Estimates, from a fitted model

For each compound: ML-estimated highest zone-centre phonon frequency [cm⁻¹]; ML-estimated linear thermal expansion coefficient [×10⁻⁶ K⁻¹]; ML-estimated thermal conductivity [W/m·K]; ML-estimated bulk modulus [GPa]
OsC | 630 4.4 78 370
Cs₃FeO₂ (P4₁2₁2) | 487 25.9 0.83 26
GdGaCo₂B₁₅ | 1035 6.0 23.2 200
Y₂MgMoO₆ | 705 9.3 3.87 160
Ca₂FeO₂Br₂ | 576 16.4 2.86 46
SnF | 305 23.5 22.0 30
Sr5Ba2O8 | 371 14.7 2.35 90
Ir0.84Co0.16O2 | 780 5.1 58 280
ClEu₃O₄ | 471 11.3 3.85 110
RbVF₄ | 580 19.0 2.01 42
Mg3MoS6 | 484 14.1 1.89 47
Pt0.99Co0.01Sb0.98As0.02S | 327 10.9 6.2 110
CuTi₃O₆ | 786 8.2 2.60 150
Yb₀.₉₄Fe₃.₉Ru₀.₁Sb₁₂.₀₇ | 262 13.3 1.45 90
Na₂P₃ | 480 24.8 2.32 28
ZnCrGaO₄ (Imma) | 718 7.4 5.5 190
Ca0.9Sr0.1SiF6 | 737 28.5 2.69 14
Na₀.₀₁Rb₀.₉₉BH₄ | 2334 39.9 2.06 14
AgGd(WO₄)₂ | 900 10.5 1.89 120
Ba₅Sr₄Tm₈O₂₁ | 621 11.5 1.44 110
Cu₃TeS₂.₇Se₀.₃Cl | 366 12.5 0.89 58
Ca₆ZrS₆.₄Se₁.₆ | 343 12.9 1.92 55
LiBrO3 | 823 43.2 1.43 30
KAl₃S₂O₆F₆ | 1050 20.5 2.75 36